Compound	Space group	Case	Theory	Result
CaMg2Bi2(01-11) covered by tetragonal PbTiO3(100), lattice match 2	-	-	ML-r²SCAN+rVV10 with HSE06 band edges	valence offset (film less substrate) -3.22 eV
orthorhombic MnRh4Zn3	No. 47	(012) facet	ML-r²SCAN	surface energy 2.04 J/m2
monoclinic BiGe4Te2Se	No. 10	-	ML-r²SCAN+rVV10	formation energy 0.02 eV/atom
orthorhombic antimony oxysulfide	No. 62	-	ML-HSE06	estimated band gap 1.57 eV